Formula  Symmetry  Theory  Valence spin splitting [meV]
cesium sodium lanthanum iodide (CsNaLaI₅)  C2/c  ML-r2SCAN + SOC  0.00
rubidium bisulfate (RbHSO₄)  P-1  ML-r2SCAN + SOC  0.00
BaSrF₃Cl  P3m1  ML-r2SCAN + SOC  0.18
silver mercury gallium telluride (AgHg₂GaTe₄)  I-42m  ML-r2SCAN + SOC  2.00
K₂AgAsCl₆  R-3  ML-r2SCAN + SOC  0.00
Ge12H11CdN9O3  C2  ML-r2SCAN + SOC  2.12
SnB₂S₄O₁₆  P-1  ML-r2SCAN + SOC  0.00
Si₇HgAs₇O₂₅  R-3m  ML-r2SCAN + SOC  0.00
Pr(NO₃)₃·6H₂O  P-1  ML-r2SCAN + SOC  0.00
LaSbS₃  P2₁/m  ML-r2SCAN + SOC  0.00
Rb3K2AgS2  P42/mnm  ML-r2SCAN + SOC  0.00
calcium mercury fluoride (Ca₂HgF₆)  Immm  ML-r2SCAN + SOC  0.00
TlZnS₂ClO₉  P2₁/m  ML-r2SCAN + SOC  0.00
rubidium molybdenum nitride (Rb₃MoN₃)  Cmcm  ML-r2SCAN + SOC  0.00
C12H14V2O  P21  ML-r2SCAN + SOC  0.08
beryllium magnesium tin arsenide (BeMgSn₂As₄)  I-42m  ML-r2SCAN + SOC  0.11
lanthanum terbium platinum bromide (La₃Tb₃PtBr₁₀)  C2/m  ML-r2SCAN + SOC  0.00
Te₁₂H₈O₁₄Sr₂  P-1  ML-r2SCAN + SOC  0.00
C₄H₁₀N₄O₂  P2₁/c  ML-r2SCAN + SOC  0.00
Li2UPtO6  P42/m  ML-r2SCAN + SOC  0.00
K₂CaI₂Cl₂  I4/mmm  ML-r2SCAN + SOC  0.00
NaHTeOF₄  P2/m  ML-r2SCAN + SOC  0.00
SrAg2F8  I422  ML-r2SCAN + SOC  0.00
C4Tl4Ag2O4S  P1  ML-r2SCAN + SOC  7.08